Estimates for ideal, clean interfaces

We ran ML-predicted r2SCAN+rVV10 on the Co(0001)/VC(001) interface (remark: this method has passed no lab check, and failed one on pairs that react) and found that its separation work is 3.45 J/m^2.
We ran ML-predicted r2SCAN+rVV10 on Im-3m Mo(110) on Pm-3m HfRu(100) and found that its ideal work of separation (W_sep) is 5.16 J/m^2.
When the tetragonal WB(001)/cubic Ta(100) interface is calculated with ML-predicted r2SCAN+rVV10, the ideal work of separation (W_sep) is 5.02 J/m^2.
We ran ML-predicted r2SCAN+rVV10 on the cubic Al(111)/trigonal Ti3O(0001) interface and found that its ideal work of separation (W_sep) is 3.61 J/m^2.
We ran ML-predicted r2SCAN+rVV10 on the tetragonal BaWO4(101)/trigonal MgAl2C2(0001) interface and found that its ideal work of separation (W_sep) is 0.68 J/m^2.
When the cubic YIr2(110)/cubic LaPd3(110) interface is calculated with ML-predicted r2SCAN+rVV10, the ideal work of separation (W_sep) is 3.74 J/m^2.
When the hexagonal WB2(0001)/hexagonal TaB2(10-11) interface is calculated with ML-predicted r2SCAN+rVV10, the ideal work of separation (W_sep) is 5.28 J/m^2.
We ran ML-predicted r2SCAN+rVV10 on the Ca(111)/SrMoO3(110) interface (remark: this method has passed no lab check, and failed one on pairs that react) and found that its separation work is 1.86 J/m^2.
We ran ML-predicted r2SCAN+rVV10 on Im-3m Nb(110) on I4/mmm Gd2BiO2(101) and found that its ideal work of separation (W_sep) is 2.42 J/m^2.
When the orthorhombic BaPd(111)/orthorhombic Ag3Sn(001) interface is calculated with ML-predicted r2SCAN+rVV10, the ideal work of separation (W_sep) is 1.51 J/m^2.
When the cubic PdCu3(110)/orthorhombic Ca2SiO4(010) interface is calculated with ML-predicted r2SCAN+rVV10 (remark: this method failed a lab check: work of separation), the ideal work of separation (W_sep) is 1.24 J/m^2.
We ran ML-predicted r2SCAN+rVV10 on the cubic Ta(110)/hexagonal NbAu2(10-10) interface and found that its ideal work of separation (W_sep) is 5.06 J/m^2.
When the hexagonal Ti3AlC2(0001)/tetragonal MgGeP2(110) interface is calculated with ML-predicted r2SCAN+rVV10 (remark: this method failed a lab check: work of separation), the ideal work of separation (W_sep) is 3.22 J/m^2.
We ran ML-predicted r2SCAN+rVV10 on P4/mmm MnIr(101) on Im-3m Cs(100) and found that its ideal work of separation (W_sep) is 1.05 J/m^2.
When Fm-3m Pd(111) on R-3m PdCoO2(0001) is calculated with ML-predicted r2SCAN+rVV10, the ideal work of separation (W_sep) is 4.44 J/m^2.
We ran ML-predicted r2SCAN+rVV10 on Pm-3m VTc(110) on Imma Zn2SnO4(001) [spinel (100)] (remark: this method failed a lab check: work of separation) and found that its ideal work of separation (W_sep) is 2.24 J/m^2.
We ran ML-predicted r2SCAN+rVV10 on the Bi(0001)/Y2SiO5(001) interface (remark: this method failed a lab check: a work of adhesion's change between two substrates) and found that its separation work is 0.43 J/m^2.
We ran ML-predicted r2SCAN+rVV10 on P6222 TaGe2(0001) on P63/mmc V2GaC(0001) and found that its ideal work of separation (W_sep) is 5.33 J/m^2.
We ran ML-predicted r2SCAN+rVV10 on the Mg(0001)/LaPO4(010) interface (remark: this method failed a lab check: a work of adhesion's change between two substrates) and found that its separation work is 0.52 J/m^2.
When the hexagonal ScB2(10-11)/cubic PdAs2(110) interface is calculated with ML-predicted r2SCAN+rVV10, the ideal work of separation (W_sep) is 2.39 J/m^2.
We ran ML-predicted r2SCAN+rVV10 on P-6m2 MoP(0001) on P-3m1 Ta2C(0001) and found that its ideal work of separation (W_sep) is 6.53 J/m^2.
When the cubic TmTl(110)/trigonal Sb2Te(0001) interface is calculated with ML-predicted r2SCAN+rVV10, the ideal work of separation (W_sep) is 1.35 J/m^2.
We ran ML-predicted r2SCAN+rVV10 on the cubic VN(100)/hexagonal PtSb(10-11) interface and found that its ideal work of separation (W_sep) is 1.43 J/m^2.
When the rhombohedral As(0001)/cubic Ag(111) interface is calculated with ML-predicted r2SCAN+rVV10, the ideal work of separation (W_sep) is 1.02 J/m^2.